Learned estimates of DFT results for possibly hypothetical materials (not simulated directly)

When I in the Ag matrix (T = 600 K) is calculated with ML-r²SCAN, the Gibbs free energy of grain boundary segregation is -0.63 eV. When Sn in the Ag matrix (T = 700 K) is calculated with ML-r²SCAN, the Gibbs free energy of grain boundary segregation is -0.14 eV. We ran ML-r²SCAN on C in the Pt matrix (T = 800 K) and found that its Gibbs free energy of grain boundary segregation is -0.32 eV. We ran ML-r²SCAN on Ir in the Pd matrix (T = 600 K) and found that its Gibbs free energy of grain boundary segregation is -0.14 eV. When Ga in the Pt matrix (T = 800 K) is calculated with ML-r²SCAN, the Gibbs free energy of grain boundary segregation is -0.09 eV. We ran ML-r²SCAN on I in the Ir matrix (T = 400 K) and found that its Gibbs free energy of grain boundary segregation is -1.85 eV. When Tl in Ti at 400 K is calculated with ML-r²SCAN, the Gibbs free energy of grain boundary segregation is -0.35 eV. When P in the Al matrix (T = 450 K) is calculated with ML-r²SCAN, the Gibbs free energy of grain boundary segregation is -0.61 eV. When Bi in the Ni matrix (T = 400 K) is calculated with ML-r²SCAN, the Gibbs free energy of grain boundary segregation is -1.16 eV. We ran ML-r²SCAN on Mg in the Al matrix (T = 550 K) and found that its Gibbs free energy of grain boundary segregation is -0.32 eV. When C in the Mo matrix (T = 800 K) is calculated with ML-r²SCAN, the Gibbs free energy of grain boundary segregation is -2.22 eV. When Te in the Pt matrix (T = 900 K) is calculated with ML-r²SCAN, the Gibbs free energy of grain boundary segregation is -0.70 eV.